crystal	space group	functional	shear modulus [GPa]
BaCa$_3$La$_2$Cu$_{30}$	Cm	ML-r²SCAN	31.7